Predictions of a model fitted to DFT for possibly hypothetical materials (not calculations):

Q: What does an ML model of a dielectric-dependent hybrid + SOC give for the β-Al$_{0.25}$In$_{0.25}$Ga$_{1.5}$O$_{3}$/β-AlGa$_{0.75}$In$_{0.25}$O$_{3}$ heterojunction grown on β-Ga$_{2}$O$_{3}$($\bar{2}$01) (remark: this method failed a lab check)?
A: The hole barrier from β-Al$_{0.25}$In$_{0.25}$Ga$_{1.5}$O$_{3}$ into β-AlIn$_{0.25}$Ga$_{0.75}$O$_{3}$ is 0.18 eV.

Q: What does ML-r2SCAN meta-GGA give for Br dissolved in Co at 900 K?
A: The Gibbs energy of GB segregation is -1.18 eV.

Task: estimate the ML-r²SCAN+rVV10 with HSE06 band edges result for a P vacancy in CdK$_{4}$AsP (space group P2$_{1}$/m) (remark: further charges may be stable).
Answer: ε(+1/0) − E$_{v}$ 1.21 eV

Task: estimate the ML-r²SCAN+rVV10 result for KTaAl2Te6Rh (space group P4/mmm).
Answer: B$_{0}$ 26.7 GPa

Task: estimate the ML-r2SCAN meta-GGA result for Pd$_{2}$Ga$_{5}$Zn$_{5}$Sm$_{3}$ (space group P6$_{3}$mc).
Answer: modulus of rigidity 50 GPa

Task: estimate the ML-r²SCAN with hybrid band edges result for the 4H-SiC/a-Ge$_{0.7}$Ti$_{0.3}$O$_{2}$ interface (remark: a learned potential made the glass; this method failed a lab check).
Answer: conduction band offset (CBO, Ge$_{0.7}$Ti$_{0.3}$O$_{2}$ relative to 4H-SiC) 0.48 eV

Task: estimate the ML-r2SCAN meta-GGA result for the Re$_{3}$Y–a-ZrO$_{2}$ interface (remark: a learned potential made the glass).
Answer: work of separation W$_{sep}$ without relaxation 3.60 J/m^2

Q: What does ML-r²SCAN+U give for the (111) surface of CoWP$_{2}$O$_{8}$ (space group P2$_{1}$/m)?
A: The surface energy γ is 0.76 J/m^2.

Q: What does ML-r²SCAN+rVV10 give for the (100) surface of NbCu5 (space group C2/m)?
A: The work function φ is 4.68 eV.

Q: What does ML-HSE06 hybrid DFT give for C$_{14}$H$_{10}$N$_{6}$S$_{4}$Zn (space group P2$_{1}$2$_{1}$2)?
A: The estimated VBM–CBM gap is 3.23 eV.

Q: What does ML-r2SCAN meta-GGA give for Sc3RhNiPtSi3 (space group P-6)?
A: The estimated VBM–CBM gap is 0.00 eV.

Q: What does ML-r2SCAN meta-GGA give for Nd$_{4}$Te$_{9}$Rh$_{9}$Pb (space group Cmmm)?
A: The B$_{0}$ is 96 GPa.

Q: What does ML-r²SCAN+rVV10 with HSE06 band edges give for a cubic Rb$_{2}$O(110)/cubic BaSnO$_{3}$(110) stack, lattice match 2?
A: The hole barrier from Rb$_{2}$O into BaSnO$_{3}$ is 2.39 eV.

Q: What does ML-r²SCAN+rVV10 give for I-42m Cu2WS4(001) on P42/mnm SnO2(101) (remark: this method failed a lab check)?
A: The interface separation energy is 0.42 J/m^2.

Q: What does ML-r2SCAN meta-GGA give for Mg$_{76}$Fe$_{24}$ metallic glass (at.%) (remark: a learned potential made the glass; the modulus is about 15% above a fully relaxed glass's)?
A: The E-modulus is 50.5 GPa.

Q: What does ML-r2SCAN meta-GGA give for Cs2Cr2O7 (space group C2/c)?
A: The ε$_{s}$ is 6.03.